Surrogate-model predictions

ML-estimated DFT (r2SCAN) predicts that Re_i migration in zircon-type ZrSiO4 (q=+2) has a migration barrier of 1.43 eV.

ML-hybrid DFT (HSE06) predicts that the F_O–Mg_Cu complex in red copper oxide (Cu2O) in #224 has an E_b for (F_O-Mg_Cu)^{0} formed from F_O^{-} + Mg_Cu^{+} (> 0 is attractive) of 1.2 eV.